Surrogate-model predictions

According to ML-estimated HSE06, the Se_Si-H_i associate in c-Si (remark: shallow levels aren't counted) has a (+1/0) thermodynamic transition level above the valence band edge of 1.04 eV.
At the ML-HSE06 level, the Ta_Mo-Be_i associate in molybdenite (MoS2) [P6_3/mmc] (remark: shallow levels aren't counted) shows a (+1/0) thermodynamic transition level below the conduction band edge of 0.05 eV.